Properties predicted by machine learning for known or invented materials (not calculations):

When In0.0625Al0.9375As0.8125P0.1875/In0.5Al0.4375Ga0.0625As, (110) orientation, at the in-plane lattice constant of Ge is calculated with ML-HSE06 + SOC (remark: this method failed a lab check), the conduction band discontinuity ΔE_c (positive if higher in In0.5Al0.4375Ga0.0625As) is -0.09 eV. We ran ML-HSE06 + SOC on GaP1−xSbx (x = 0.625)/Al0.1875Ga0.8125As0.125P0.875, (001) orientation, at the in-plane lattice constant of In0.3125Ga0.6875P (remark: this method failed a lab check) and found that its conduction band discontinuity ΔE_c (positive if higher in Al0.1875Ga0.8125As0.125P0.875) is -0.04 eV. We ran ML-HSE06 + SOC on InAs0.75P0.25/In0.8125Al0.1875As on In0.125Al0.875Sb(001) (remark: this method failed a lab check) and found that its conduction band discontinuity ΔE_c (positive if higher in In0.8125Al0.1875As) is 0.13 eV. We ran ML-HSE06 + SOC on CdS1−xSex (x = 0.4375)/InAs, (001) orientation, at the in-plane lattice constant of GaSb (remark: this method failed a lab check) and found that its conduction band discontinuity ΔE_c (positive if higher in InAs) is -0.37 eV. We ran ML-HSE06 + SOC on Si1−xGex (x = 0.1875)/Zn0.8125Cd0.1875S0.0625Se0.9375, (001) orientation, at the in-plane lattice constant of Si (remark: this method failed a lab check) and found that its conduction band discontinuity ΔE_c (positive if higher in Zn0.8125Cd0.1875S0.0625Se0.9375) is 0.10 eV. When CdS0.3125Te0.6875/In0.75Ga0.25As on InAs(001) is calculated with ML-HSE06 + SOC (remark: this method failed a lab check), the conduction band discontinuity ΔE_c (positive if higher in In0.75Ga0.25As) is -0.62 eV. When ZnS1−xTex (x = 0.875)/GaSb, (110) orientation, at the in-plane lattice constant of InP is calculated with ML-HSE06 + SOC (remark: this method failed a lab check), the conduction band discontinuity ΔE_c (positive if higher in GaSb) is -0.45 eV. When In0.25Al0.125Ga0.625As/GaAs1−xPx (x = 0.875), (001) orientation, at the in-plane lattice constant of GaAs is calculated with ML-HSE06 + SOC (remark: this method failed a lab check), the conduction band discontinuity ΔE_c (positive if higher in GaAs0.125P0.875) is 0.18 eV. We ran ML-HSE06 + SOC on InxGa1−xAs (x = 0.9375)/In0.4375Al0.0625Ga0.5As, (110) orientation, at the in-plane lattice constant of GaAs0.375Sb0.625 (remark: this method failed a lab check) and found that its conduction band discontinuity ΔE_c (positive if higher in In0.4375Al0.0625Ga0.5As) is 0.09 eV. We ran ML-HSE06 + SOC on In0.8125Al0.1875As/In0.25Ga0.75As on InP(001) (remark: this method failed a lab check) and found that its conduction band discontinuity ΔE_c (positive if higher in In0.25Ga0.75As) is -0.04 eV. We ran ML-HSE06 + SOC on GaAs/GaAs1−xPx (x = 0.125), (001) orientation, at the in-plane lattice constant of InP (remark: this method failed a lab check) and found that its conduction band discontinuity ΔE_c (positive if higher in GaAs0.875P0.125) is 0.06 eV. When In0.75Ga0.25As/In0.3125Al0.6875As0.1875Sb0.8125 on InAs(110) is calculated with ML-HSE06 + SOC (remark: this method failed a lab check), the conduction band discontinuity ΔE_c (positive if higher in In0.3125Al0.6875As0.1875Sb0.8125) is 1.38 eV. We ran ML-HSE06 + SOC on Al0.3125Ga0.6875As0.75P0.25/In0.4375Ga0.5625Sb on GaAs(110) (remark: this method failed a lab check) and found that its conduction band discontinuity ΔE_c (positive if higher in In0.4375Ga0.5625Sb) is -0.52 eV. We ran ML-HSE06 + SOC on AlxGa1−xSb (x = 0.1875)/GaAs1−xSbx (x = 0.75), (110) orientation, at the in-plane lattice constant of GaSb (remark: this method failed a lab check) and found that its conduction band discontinuity ΔE_c (positive if higher in GaAs0.25Sb0.75) is -0.54 eV. When InxGa1−xAs (x = 0.3125)/ZnxMg1−xTe (x = 0.4375), (110) orientation, at the in-plane lattice constant of Ge0.875Sn0.125 is calculated with ML-HSE06 + SOC (remark: this method failed a lab check), the conduction band discontinuity ΔE_c (positive if higher in Zn0.4375Mg0.5625Te) is 0.89 eV. We ran ML-HSE06 + SOC on Si0.0625Ge0.9375/Al0.4375Ga0.5625As on GaAs(001) (remark: this method failed a lab check) and found that its conduction band discontinuity ΔE_c (positive if higher in Al0.4375Ga0.5625As) is 0.29 eV. We ran ML-HSE06 + SOC on In0.1875Al0.3125Ga0.5As/ZnxMg1−xSe (x = 0.9375), (001) orientation, at the in-plane lattice constant of Si0.40625Ge0.59375 (remark: this method failed a lab check) and found that its conduction band discontinuity ΔE_c (positive if higher in Zn0.9375Mg0.0625Se) is -0.09 eV. We ran ML-HSE06 + SOC on GaSb/In0.3125Al0.6875As0.5625Sb0.4375 on GaSb(110) (remark: this method failed a lab check) and found that its conduction band discontinuity ΔE_c (positive if higher in In0.3125Al0.6875As0.5625Sb0.4375) is -0.01 eV. When CdS0.375Se0.5625Te0.0625/AlxIn1−xSb (x = 0.25), (110) orientation, at the in-plane lattice constant of GaSb is calculated with ML-HSE06 + SOC (remark: this method failed a lab check), the conduction band discontinuity ΔE_c (positive if higher in Al0.25In0.75Sb) is 0.80 eV. When In0.5Ga0.5As/In0.625Al0.375As0.25P0.75 on InP(001) is calculated with ML-HSE06 + SOC (remark: this method failed a lab check), the conduction band discontinuity ΔE_c (positive if higher in In0.625Al0.375As0.25P0.75) is 0.66 eV. We ran ML-HSE06 + SOC on Si1−xGex (x = 0.875)/Si1−xGex (x = 0.25), (001) orientation, at the in-plane lattice constant of AlAs0.125Sb0.875 (remark: this method failed a lab check) and found that its conduction band discontinuity ΔE_c (positive if higher in Si0.75Ge0.25) is -0.23 eV. When In0.3125Ga0.6875As0.9375P0.0625/Al0.4375In0.5625As0.5Sb0.5, (001) orientation, at the in-plane lattice constant of AlP0.6875Sb0.3125 is calculated with ML-HSE06 + SOC (remark: this method failed a lab check), the conduction band discontinuity ΔE_c (positive if higher in Al0.4375In0.5625As0.5Sb0.5) is 0.35 eV. When GaAs1−xSbx (x = 0.5)/In0.5Ga0.5As0.9375P0.0625, (001) orientation, at the in-plane lattice constant of GaAs is calculated with ML-HSE06 + SOC (remark: this method failed a lab check), the conduction band discontinuity ΔE_c (positive if higher in In0.5Ga0.5As0.9375P0.0625) is -0.51 eV. We ran ML-HSE06 + SOC on InxAl1−xAs (x = 0.625)/InxAl1−xAs (x = 0.5), (110) orientation, at the in-plane lattice constant of AlAs0.0625Sb0.9375 (remark: this method failed a lab check) and found that its conduction band discontinuity ΔE_c (positive if higher in In0.5Al0.5As) is 0.11 eV.